Predictions of a model fitted to DFT for possibly hypothetical materials (not calculations)

When NaKSi<sub>3</sub> [Fmmm] is calculated with ML-r²SCAN+rVV10 shifted to the HSE06 gap, the n<sub>c</sub>(589 nm) is 3.44.
We ran ML-DFT (r2SCAN) on Pt<sub>3</sub>MnBa<sub>2</sub>P<sub>4</sub> [P-4m2] and found that its spin polarization of the current is 15 %.
When Ir<sub>5</sub>Nb [Cmmm] is calculated with ML-DFT (r2SCAN), the −ε′/ε″ (633 nm) is 0.08.
When LiSi<sub>2</sub>As<sub>3</sub> [Cc] is calculated with ML-r²SCAN+rVV10, the vibrational contribution to the free energy at 200 K is 28.1 meV per atom.